Estimates for ideal, clean interfaces

ML-r2SCAN+rVV10 predicts that tetragonal CuAl₂(101) on top of cubic ZrOS(110) (remark: this method failed a lab check: work of separation) has a separation work of 1.2 J/m^2.
ML-r2SCAN+rVV10 predicts that rutile-type GeO₂(101) with an Al₃Sc(111) overlayer (remark: this method failed a lab check: a work of adhesion's change between two substrates) has an ideal work of separation (W_sep) of 3.1 J/m^2.